Predictions of a model fitted to DFT.

When Mn3Ta in Cmcm is calculated with ML-r2SCAN, the solar absorptance of an opaque sample is 42.8 %. When NiNp₈Sb₃Se₅S in Cmmm, orthorhombic is calculated with ML-r2SCAN+rVV10, the solar absorptance of an opaque sample is 60.7 %. When Al₆La₂Sr in P6/mmm, hexagonal is calculated with ML-r2SCAN, the solar absorptance of an opaque sample is 48.0 %. When SnBaPdRh in I4̄m2, tetragonal is calculated with ML-r2SCAN, the solar absorptance of an opaque sample is 46.5 %. We ran ML-r2SCAN on Ca3Pt2 in P4/mbm and found that its solar absorptance of an opaque sample is 48.0 %. We ran ML-r2SCAN on Sn3Ir2 in R-3m and found that its solar absorptance of an opaque sample is 44.8 %. When In₃TiSc₂ in Cmmm, orthorhombic is calculated with ML-r2SCAN, the solar absorptance of an opaque sample is 47.5 %. When IrZrBa in P4/nmm, tetragonal is calculated with ML-r2SCAN, the solar absorptance of an opaque sample is 53.8 %.